Calculated results with some random noise added

Q: What does approximate HSE give for the complex formed by a vacancy on the oxygen sublattice and a scandium substitutional on hafnium in monoclinic HfO2?
A: The (2+/+) level relative to the valence band maximum is 0.37 eV.